formula, method, remark, result
amorphous Zr77Al17Ba6 oxynitride with 20% N, ML-r2SCAN+rVV10, a learned potential made the glass, formation energy -3.1 eV per atom
Hf5Si3(0001) with an Au(111) overlayer, ML-r2SCAN+rVV10, this method failed a lab check, work of separation per unit area 3.8 J/m²
amorphous Co56Hf35Si9, ML-r2SCAN, a learned potential made the glass, mass per unit volume 11.4 g/cm^3
"interface of AlSb with ZnCdSe (Zn content 31.25%), strained to GaSb (001)", ML-HSE06+SOC, this method failed a lab check, barrier height for electrons going from the first layer to the second layer -1.1 eV